Machine-learning estimates:

We ran ML-r2SCAN+rVV10 on monolayer α-In2Se3 (tetrahedral In down) on VTe2 and found that its unrelaxed work of separation is 0.24 J/m².
When the antimonene monolayer/NiSi2(111) interface is calculated with ML-r2SCAN+rVV10, the unrelaxed work of separation is 0.79 J/m².
We ran ML-r2SCAN+rVV10 on monolayer ZrS2 on Ag(111) and found that its unrelaxed work of separation is 0.85 J/m².
When the BiOCl monolayer/Ru(0001) interface is calculated with ML-r2SCAN+rVV10, the unrelaxed work of separation is 0.58 J/m².